Machine-learning estimates, not calculations

compound; symmetry; system; functional; remark; result
zinc-blende GaP; F-43m; Cr_i defect directly beside a single Cu atom replacing Ga; ML-predicted HSE06; -; binding energy of the -1 complex 1.26 eV
InGaZnO4; P2/m; interstitial F atom paired with substitutional B on the Zn site at nearest-neighbour distance, an ordered alloy; ML-estimated HSE06; -; stabilization energy of the pair in B_Zn(+1) + F_i(-1) → B_Zn–F_i(0) 0.83 eV
zinc-blende GaAs; -; As_Ga-P_As complex; estimated HSE06; -; E_B (neutral) 0.44 eV
monoclinic HfO2; P21/c; first-neighbour pair formed by interstitial N and one Lu atom in place of a host Hf atom; ML-HSE06; -; fixed-charge binding energy (q = 0) 0.55 eV
cuprite Cu2O; -; In interstitial [+1]; ML-r2SCAN; -; migration barrier 0.4 eV
C; Fd-3m; B on the C sublattice immediately neighbouring the V_C defect; ML-estimated HSE06; -; pair binding energy for a Fermi level at the conduction band's bottom 1.3 eV
silicon; -; nearest-neighbor pair of a vacancy on the silicon site and germanium on the silicon site; surrogate HSE06; -; binding energy in the neutral charge state 0.43 eV
SrTiO3; -; Se on interstitial sites carrying total charge -2, tetragonal; ML-predicted r2SCAN; -; kinetic barrier to long-range diffusion 1.3 eV
β-Ga2O3; -; Zn_Ga-O_i complex; surrogate HSE06; -; binding energy (positive if they attract) (Zn_Ga(+1) + O_i(+1) → Zn_Ga–O_i(+2)) 0.43 eV
theta-Al2O3; C2/m; Mg-on-Al substitution directly beside one Fe atom in place of a host Al atom; ML-predicted HSE06; -; complex binding energy with E_F at the conduction band's bottom -0.54 eV
rhombohedral LiTaO3; -; interstitial Be in charge state +2; estimated r2SCAN; -; migration barrier 1.03 eV
4H-SiC; -; phosphorus at a silicon site next to selenium substituting for carbon; ML-predicted HSE06; shallow levels aren't counted; +3/+2 level, VBM-referenced 1.34 eV
Rh; -; In_Rh–V_Rh complex, fcc; estimated r2SCAN; -; migration barrier 1.99 eV
HfSiO4; I41/amd; single Ba atom replacing Si in the first coordination shell of the W-on-Hf substitution; estimated HSE06; -; binding energy of the pair in charge state -3 -0.05 eV
CuAu-I ordered InGaAs2; -; single Si atom replacing As in the first coordination shell of substitutional C on the As site, an ordered alloy; ML-HSE06; -; binding energy of the neutral pair -0.26 eV
BAs; -; interstitial Cr atom in charge state +1, zinc-blende; ML-r2SCAN; -; migration barrier 1.89 eV